Estimated by a model fitted to DFT

Task: estimate the estimated r²SCAN+rVV10 result for Ag₂ZnSnS₄(001) on top of AlInP₂(112) [zincblende (110)].
Answer: work per unit area to separate the interface into two free surfaces 0.55 J/m^2

Q: What does estimated r²SCAN+rVV10 give for Pm-3m PrCd(110) on I41/a CaZnF4(001) (remark: this method failed a lab check: work of separation)?
A: The work per unit area to separate the interface into two free surfaces is 1.31 J/m^2.